Properties predicted by machine learning for materials that may not exist (not calculations).

crystal, space group, case, theory, remark, result
Sr3SbP, P2_1/c, -, ML-r²SCAN+rVV10, -, electron effective mass m* 0.30 mₑ
Pd5B2/AlGaN2(10-10) Schottky contact, -, -, ML-DFT-r2SCAN, -, areal energy density of the interface 1.52 J m-2
NiPTe3, C2/m, -, ML-r²SCAN+rVV10, -, estimated band gap Eg 0.38 eV
C15H8BrNS2, P-1, -, ML-r²SCAN and r²SCAN+rVV10, -, ion-clamped dielectric constant 3.76
amorphous Sc2O3-doped SiO2 (6.4 mol% Sc2O3), -, -, ML-DFT-r2SCAN, a learned potential made the glass, per-atom formation energy -2.99 eV/atom
Y31PTe32S16, Cm, -, ML-HSEsol, -, ΔEf -1.83 eV/atom
C7H6CuIN4, C2, -, ML-r²SCAN+rVV10, without LO-TO splitting, maximum zone-center phonon frequency (no LO-TO splitting) 3259 cm^-1
amorphous P0.57Hf0.43OxNy (N/(N+O) = 0.24), -, -, ML-r²SCAN with HSE06's shift, a learned potential made the glass; this method failed a lab check, estimated band gap energy by the Tauc method 4.70 eV
largely disordered MgZn on amorphous SiO2, -, -, ML-DFT-r2SCAN, a learned potential made the glass; this method failed a lab check, effective work function 3.43 eV
YZn4Ge2, R-3m, -, ML-DFT-r2SCAN, -, estimated band gap Eg 0.00 eV
BaCrGe3, P6_3/mmc, "V_Ge^× center, germanium-rich environment", ML-DFT-r2SCAN, -, ΔEf 1.06 eV
Cs2Sc3Rh4, P321, -, ML-DFT-r2SCAN, -, estimated band gap Eg 0.00 eV
Sc14ZrNb(031) surface, Pmmm, -, an ML model of the study of adsorption in HSE06 (starting from r²SCAN's structures), -, HSE06 adsorption energy of H -1.31 eV
Pd2NbAl, Fm-3m, "V_Pd^× center, palladium-rich environment", ML-DFT-r2SCAN, -, ΔEf 1.24 eV
interface between Sr(001) and N-terminated Ti3AlN(001) (antiperovskite structure), -, -, ML-r²SCAN+rVV10, this method failed a lab check, work of separation 1.26 J m-2
amorphous Pb0.49Al0.32P0.19OxNy (N/(N+O) = 0.1), -, -, ML-r²SCAN+rVV10, a learned potential made the glass, Young's modulus 48.7 GPa
Cs3Ca2Y3Se7O25(110) surface, Imma, from the bulk band edges, ML-DFT-HSE06, -, E_vac − E_VBM 6.79 eV
RbK2Na3Br6, Amm2, -, ML-r²SCAN+rVV10, -, electron effective mass m* 0.37 mₑ
amorphous Se59V18Te16Ge7, -, -, ML-r²SCAN+rVV10, a learned potential made the glass, mass density 4.67 g/cm³
cubic PtP2(110)/tetragonal CuInSe2(110) heterointerface, -, -, ML-r²SCAN+rVV10 with HSE06 band edges, -, Ev(PtP2) - Ev(CuInSe2) -0.03 eV
Mg2SiO4, Pnma, Si_i center, ML-r²SCAN with HSE06 band edges, further charges may be stable, (+1/0) donor level above the valence band 5.13 eV
Ca3AlP3, Cmce, -, ML-DFT-r2SCAN, without LO-TO splitting, maximum zone-center phonon frequency (no LO-TO splitting) 436 cm^-1
Er2Rh9Ga3, I4/mmm, (001) surface, ML-DFT-r2SCAN, -, energy of adsorption of OOH (r²SCAN meta-GGA) 2.63 eV
Ag(110)–ML MoSi2N4 interface, -, -, ML-r²SCAN+rVV10, -, rigid work of separation 0.43 J m-2